Predictions of a model fitted to DFT for known or invented materials:

ML-DFT (r2SCAN) predicts that tetragonal NiRh<sub>2</sub>AlN (I4mm) has an elastic shear modulus of 93 GPa.

ML-hybrid DFT (HSE06) predicts that monoclinic In<sub>4</sub>SnSe<sub>7</sub> (Pc) has an estimated band gap of 2.13 eV.

ML-DFT (r2SCAN) predicts that orthorhombic Tl<sub>2</sub>TiO<sub>5</sub>(101) (Pnma) has an ionization energy of 6.68 eV.

ML-HSE06 on a learned potential's paths gives In migration by the interstitial mechanism in GdIn3O6 (Pca21) (charge: 2, path: the easiest) a migration energy barrier of 0.83 eV.

ML-DFT (r2SCAN) predicts that the (211) surface of Mg2CrH8 (I-42m) has a surface energy per unit area of 0.46 J m-2.

ML-r2SCAN and r2SCAN+rVV10 predicts that monoclinic Sr<sub>3</sub>Sn<sub>2</sub>P<sub>4</sub> (C2/c) has a static dielectric constant ε<sub>0</sub> of 15.7.

ML-DFT (r2SCAN) predicts that monoclinic SrNb<sub>6</sub>O<sub>16</sub>(010) (Cm) (from the bulk band edges) has an ionization energy of 6.61 eV.

ML-r2SCAN+rVV10 predicts that amorphous Hf-Al-Nb-Zr-O (cation ratio Hf:Al:Nb:Zr = 45:24:17:14) (remark: a learned potential made the glass) has a ΔE<sub>f</sub> of -3.45 eV per atom.

ML-r2SCAN+D3 predicts that amorphous gallium-germanium-tellurium (5 at.% Ga, 6 at.% Ge and 89 at.% Te) (remark: a learned potential made the glass) has a formation energy E<sub>f</sub> of 0.06 eV per atom.

ML-r2SCAN+rVV10 gives a bilayer of GaTe (remark: this method failed a lab check) an interlayer separation energy of 0.232 J m-2.

ML-DFT (r2SCAN) gives Li4Mg2BiOF9 (P-1) a high-frequency dielectric constant ε<sub>∞</sub> of 2.41.

ML-DFT (r2SCAN) predicts that amorphous Nb-La-Hf-O (cation ratio Nb:La:Hf = 51:33:16) (remark: a learned potential made the glass) has a static dielectric constant of 22.3.

ML-r2SCAN+D3 predicts that amorphous As45Si13Ge11Se31 (remark: a learned potential made the glass) has an estimated bandgap energy with band tails omitted of 1.52 eV.

ML-DFT (r2SCAN) predicts that orthorhombic Ta<sub>5</sub>Mo<sub>4</sub>Ga (Cmc2<sub>1</sub>) has a plasma energy of 3.72 eV.

ML-DFT (r2SCAN) predicts that amorphous germanium-antimony-tellurium-sulfur (24 at.% Ge, 22 at.% Sb, 21 at.% Te and 33 at.% S) (remark: a learned potential made the glass) has a static dielectric constant of 23.9.

ML-r2SCAN+rVV10 with HSE06 band edges predicts that cubic BaF<sub>2</sub> (111) on α-BiNbO<sub>4</sub> (010) has a VBM of the film relative to the substrate of -3.06 eV.